Output of a DFT surrogate for known or invented materials (not calculations)

Formula; Space group; System; Theory; Remark; Result
Mo₄Sc₆Mg₃Ho₂BaO₂₄; P3m1, No. 156; Mg-on-Sc antisite (Mg_{Sc}), in the growth that favours it most; ML-r2SCAN with HSE06 band edges; further charges may be stable; formation energy with Fermi level in mid gap -0.12 eV
SnCd₂GeAs₄; I4̄, No. 82; Ge-on-Sn antisite (Ge_{Sn}), in the growth that favours it most; ML-r2SCAN with HSE06 band edges; further charges may be stable; formation energy with Fermi level in mid gap 0.01 eV
hafnium(IV) selenide; P3̄m1, No. 164; Nb at the Hf position (Nb_{Hf}), in the growth that favours it most; ML-r2SCAN+rVV10 with HSE06 band edges; further charges may be stable; formation energy with Fermi level in mid gap 0.69 eV
BiAg₂Ni₂ScS₆; Pm, No. 6; Si interstitial (Siᵢ), in the growth that favours it most; ML-r2SCAN with HSE06 band edges; further charges may be stable; formation energy with Fermi level in mid gap 2.66 eV
SrCoIO6; P312; Ag on I's site, in the growth that favours it most; ML-r2SCAN with HSE06 band edges; further charges may be stable; formation energy with Fermi level in mid gap 4.59 eV
lutetium orthotantalate; C2/c, No. 15; Mg at the Lu position (Mg_{Lu}), in the growth that favours it most; ML-r2SCAN with HSE06 band edges; further charges may be stable; formation energy with Fermi level in mid gap 0.37 eV
Ca2MnGa8SbAs9; P-1; As vacancy, in the growth that favours it most; ML-r2SCAN with HSE06 band edges; further charges may be stable; formation energy with Fermi level in mid gap 1.71 eV
Ca2SiO4; Fd-3m; La on Ca's site, in the growth that favours it most; ML-r2SCAN with HSE06 band edges; further charges may be stable; formation energy with Fermi level in mid gap 0.15 eV
NiCuAsS₃; P2₁, No. 4; Rh at the Ni position (Rh_{Ni}), in the growth that favours it most; ML-r2SCAN with HSE06 band edges; further charges may be stable; formation energy with Fermi level in mid gap 1.12 eV
TiAlAcSrO₆; P4/nmm, No. 129; Ir interstitial (Irᵢ); an ML model of the study of a defect (r2SCAN, against HSE06's band edges); further charges may be stable; defect's formation energy in mid-gap, under the growth that favours it 6.90 eV
Ga2MgSnTe3S; Cm; Sn vacancy, in the growth that favours it most; ML-r2SCAN+rVV10 with HSE06 band edges; further charges may be stable; formation energy with Fermi level in mid gap 0.75 eV
strontium hafnium oxide; I4/mcm, No. 140; H interstitial (Hᵢ); an ML model of the study of a defect (r2SCAN, against HSE06's band edges); further charges may be stable; defect's formation energy in mid-gap, under the growth that favours it 1.20 eV